Predictions of a model fitted to DFT:

With ML-r²SCAN + SOC, we obtain for CsKNaCl3 in Cmcm a band gap E_g including spin-orbit coupling (r2SCAN) of 5.52 eV.

Calculations on BaSn(AsO4)2 in C2/m with ML-r²SCAN + SOC yield a band gap E_g including spin-orbit coupling (r2SCAN) of 3.67 eV.

Calculations on Cs₃BaCa₂Br₉ in F222 with ML-r²SCAN + SOC yield a band gap E_g including spin-orbit coupling (r2SCAN) of 5.05 eV.

Calculations on AgScZrF6 in P-31c with ML-r²SCAN + SOC yield a band gap E_g including spin-orbit coupling (r2SCAN) of 2.53 eV.

Calculations on MgYAgTe₂Se in Cmcm with ML-r²SCAN + SOC yield a band gap E_g including spin-orbit coupling (r2SCAN) of 1.08 eV.

Calculations on CaSnF₆ in R3̄ with ML-r²SCAN + SOC yield a band gap E_g including spin-orbit coupling (r2SCAN) of 6.77 eV.

With ML-r²SCAN + SOC, we obtain for C₂₀H₁₄F₄I₂N₄O₂ in P1̄ a band gap E_g including spin-orbit coupling (r2SCAN) of 3.00 eV.

With ML-r²SCAN + SOC, we obtain for In2SeSBr2 in Cm a band gap E_g including spin-orbit coupling (r2SCAN) of 1.98 eV.

With ML-r²SCAN + SOC, we obtain for Ag2CdF4 in P21/c a band gap E_g including spin-orbit coupling (r2SCAN) of 0.88 eV.

With ML-r²SCAN + SOC, we obtain for ordered Cs₀.₅Rb₀.₅SbSe₂ in C2 a band gap E_g including spin-orbit coupling (r2SCAN) of 1.58 eV.

With ML-r²SCAN + SOC, we obtain for Li3RaP2 in C2/m a band gap E_g including spin-orbit coupling (r2SCAN) of 0.78 eV.

With ML-r²SCAN + SOC, we obtain for PtN₂O₇ in Pc a band gap E_g including spin-orbit coupling (r2SCAN) of 1.81 eV.

Calculations on InGa₂ScO₆ in C2/c with ML-r²SCAN + SOC yield a band gap E_g including spin-orbit coupling (r2SCAN) of 2.97 eV.

Calculations on SrSc₂S₄ in Cmcm with ML-r²SCAN + SOC yield a band gap E_g including spin-orbit coupling (r2SCAN) of 1.23 eV.

With ML-r²SCAN + SOC, we obtain for C₁₀H₉AuBrNS in P1̄ a band gap E_g including spin-orbit coupling (r2SCAN) of 2.82 eV.

With ML-r²SCAN + SOC, we obtain for PtPVO₆ in P1 a band gap E_g including spin-orbit coupling (r2SCAN) of 0.72 eV.